Predictions of a model fitted to DFT for known or invented materials:

Formula, Space group, Functional, Remark, Highest phonon wavenumber at q = 0 (without LO–TO splitting) [cm⁻¹]
Y2ScInC, P4/mmm, ML-r2SCAN, without LO-TO splitting, 408
AlB3O6 (aluminum metaborate), Pnma, ML-PBEsol+U, without LO-TO splitting, 1536
Cu2FeSiO5, C2/m, ML-r²SCAN+U, without LO-TO splitting, 967
Ba2CaSeO6, Fm-3m, ML-r2SCAN, without LO-TO splitting, 719
Y10Te6Se9, P42/mnm, ML-r2SCAN, without LO-TO splitting, 235
Mo2OBr2, C2/m, ML-r²SCAN+U, without LO-TO splitting, 666
Cs2PdCl6 (cesium hexachloropalladate(IV)), Fm-3m, ML-r²SCAN+rVV10, without LO-TO splitting, 326
RbCl3, Pnma, ML-r²SCAN+rVV10, without LO-TO splitting, 358
Ho2MgHfO6, P21/c, ML-r2SCAN, without LO-TO splitting, 691
SrSiCl6, Fm-3m, ML-r2SCAN, without LO-TO splitting, 410
NaSrCaF5, P212121, ML-r2SCAN, without LO-TO splitting, 438
BaMg2In6O12, P-6, ML-r2SCAN, without LO-TO splitting, 638
BaAcScZrO6, P1, ML-r2SCAN, without LO-TO splitting, 742
InSbS4, I-4, ML-HSEsol, without LO-TO splitting, 381
BiReO5, P-1, ML-r²SCAN+rVV10, without LO-TO splitting, 984
SrY2MgO5, Immm, ML-r2SCAN, without LO-TO splitting, 750